## trigonal GeO2 (10-10)/tetragonal XeF2 (101)
ML-r²SCAN+rVV10 with HSE06 band edges results
hole barrier from the film into the substrate: -1.19 eV

## Ca2Mg(AsO4)2·2H2O (P-1)
ML-DFT-r2SCAN results
remark: without LO-TO splitting
top zone-centre optical mode: 3276 cm⁻¹

## In0.8125Ga0.1875As0.6875P0.3125/HgCdS (Hg fraction 0.5) on a (110) GaAs substrate
ML-HSE06 + spin-orbit coupling results
remark: this method failed a lab check
hole barrier from the first layer into the second layer: 0.91 eV

## ML GaS contacted by Mo (100)
ML-r²SCAN+rVV10 with HSE06 band edges results
remark: this method failed a lab check
ΦBn: 1.46 eV

## Y2Nb2N3 (C2/m), (20-1) surface
ML-DFT-r2SCAN results
surface energy σ: 2.04 J/m^2

## β-Al0.25Ga1.75O3/β-Al0.5In0.5GaO3 on β-Al1.25In0.25Ga0.5O3(−201)
an ML model of a dielectric-dependent hybrid + spin-orbit coupling results
remark: this method failed a lab check
hole barrier from the first layer into the second layer: -0.47 eV

## elemental bismuth (I41/amd), dilute Ru impurity
ML-DFT-r2SCAN results
solution energy referenced to the solute's elemental chemical potential: 1.83 eV

## NaLaTi2O6 (Pmc21)
ML-r²SCAN+U, with HSE06's ε∞ results
εs: 70

## GeSe2F12 (Pnnm)
ML-DFT-HSE06 results
ε∞: 2.12

## Ba2CaB6O12 (R-3c)
ML-DFT-r2SCAN results
εs: 7.1

## P63/mmc LiNbO2(0001) on P63mc ZnO(10-10), fit 3
ML-r²SCAN+rVV10 with HSE06 band edges results
hole barrier from the film into the substrate: 2.53 eV

## Mn5Ge4O18 (C2/m)
ML-DFT-r2SCAN results
estimated band gap Eg: 1.97 eV